Machine-learning estimates, not calculations

Sn2S3 (001) [Pnma] on top of BaSi2O5 (100) [Pnma] by surrogate r2SCAN+rVV10 → work of separation 0.26 J/m2
film of Be (0001) on TiSi2 (001) (C49 type) by surrogate r2SCAN+rVV10 (remark: this method has passed no lab check, and failed one on pairs that react) → work of separation 2.42 J/m2
FePt (101) [P4/mmm] on top of TiH2 (101) [I4/mmm] by surrogate r2SCAN+rVV10 → work of separation 2.99 J/m2
PdGa (110) [P213] on top of Ca2SiO4 (100) [Pnma] by surrogate r2SCAN+rVV10 (remark: this method failed a lab check: work of separation) → work of separation 1.24 J/m2
Ni2Ge (001) [Pnma] on top of IrSi (101) [Pnma] by surrogate r2SCAN+rVV10 → work of separation 3.61 J/m2
Tm (0001) [P63/mmc] on top of Ti6Ge5 (011) [Ibam] by surrogate r2SCAN+rVV10 → work of separation 2.83 J/m2
LaAsTe (001) [Pnma] on top of ZnSe (100) [F-43m] by surrogate r2SCAN+rVV10 → work of separation 0.83 J/m2
NiSb (0001) [P63/mmc] on top of Li3Sb (111) [Fm-3m] by surrogate r2SCAN+rVV10 (remark: this method failed a lab check: work of separation) → work of separation 1.61 J/m2
Ti5Si3 (10-10) [P63/mcm] on top of TlI (001) [Cmcm] by surrogate r2SCAN+rVV10 (remark: this method failed a lab check: work of separation) → work of separation 1.41 J/m2
film of Ir (111) on La-terminated X1 oxyorthosilicate-type La2SiO5 (010) by surrogate r2SCAN+rVV10 (remark: this method failed a lab check: a work of adhesion's change between two substrates) → work of separation 1.08 J/m2
Ru2B3 (10-12) [P63/mmc] on top of WSe2 (0001) [P63/mmc] by surrogate r2SCAN+rVV10 (remark: this method failed a lab check: work of separation) → work of separation 0.89 J/m2
NbTe4 (110) [P4/mcc] on top of SnO (001) [P4/nmm] by surrogate r2SCAN+rVV10 (remark: this method failed a lab check: work of separation) → work of separation 0.23 J/m2
HfC (100) [Fm-3m] on top of CaP (10-10) [P-62m] by surrogate r2SCAN+rVV10 (remark: this method failed a lab check: work of separation) → work of separation 1.2 J/m2
Fm-3m BaF2(110) on P4/nmm LaCuOSe(100) by surrogate r2SCAN+rVV10 → work of separation 0.71 J/m2
Pm-3m LaPb3(100) on P-3m1 MgI2(0001) by surrogate r2SCAN+rVV10 (remark: this method failed a lab check: work of separation) → work of separation 0.28 J/m2
film of Cu3Au (111) on In2O3 (0001) (corundum type) by surrogate r2SCAN+rVV10 (remark: this method failed a lab check: a work of adhesion's change between two substrates) → work of separation 2.22 J/m2
BaMoO3 (111) [Pm-3m] on top of YPt3 (100) [Pm-3m] by surrogate r2SCAN+rVV10 → work of separation 3.85 J/m2
HfSi2 (010) [Cmcm] on top of Sb2Te (0001) [P-3m1] by surrogate r2SCAN+rVV10 → work of separation 1.43 J/m2
P-4m2 AlInAs2(001) [zincblende (100)] on P4mm BaTiO3(110) by surrogate r2SCAN+rVV10 → work of separation 0.8 J/m2
LaGa2 (10-11) [P6/mmm] on top of BiTi8O7 (010) [Cmmm] by surrogate r2SCAN+rVV10 → work of separation 1.61 J/m2
Ta4N5 (100) [I4/m] on top of NbB2 (10-11) [P6/mmm] by surrogate r2SCAN+rVV10 → work of separation 2.2 J/m2
Fm-3m Ir(110) on Fd-3m Ge(111) by surrogate r2SCAN+rVV10 (remark: this method failed a lab check: work of separation) → work of separation 3.64 J/m2
WSi2 (101) [I4/mmm] on top of ZnGa2O4 (100) [Fd-3m] by surrogate r2SCAN+rVV10 (remark: this method failed a lab check: work of separation) → work of separation 2.41 J/m2
Cmcm YGe(111) on I-42d CdGeAs2(100) by surrogate r2SCAN+rVV10 (remark: this method failed a lab check: work of separation) → work of separation 1.35 J/m2
LiPd (0001) [P-6m2] on top of Ag (110) [Fm-3m] by surrogate r2SCAN+rVV10 → work of separation 2.13 J/m2
Re (10-11) [P63/mmc] on top of MnTe (10-10) [P63/mmc] by surrogate r2SCAN+rVV10 (remark: this method failed a lab check: work of separation) → work of separation 2.1 J/m2
LaS (100) [Fm-3m] on top of MoSi2 (001) [I4/mmm] by surrogate r2SCAN+rVV10 → work of separation 1.96 J/m2
CuS (0001) [P63/mmc] on top of Ga2Se3 (010) [Cc] by surrogate r2SCAN+rVV10 (remark: this method failed a lab check: work of separation) → work of separation 0.61 J/m2
LiBr (110) [Fm-3m] on top of La2TiO5 (001) [Pnma] by surrogate r2SCAN+rVV10 → work of separation 0.94 J/m2
MgTa2O6 (100) [P42/mnm] on top of B (10-11) [R-3m] by surrogate r2SCAN+rVV10 → work of separation 2.15 J/m2
Ti3Al (10-10) [P63/mmc] on top of V8N (100) [P42/mnm] by surrogate r2SCAN+rVV10 → work of separation 4.76 J/m2
IrAs3 (110) [Im-3] on top of NdAlO3 (11-20) [R-3c] by surrogate r2SCAN+rVV10 → work of separation 0.97 J/m2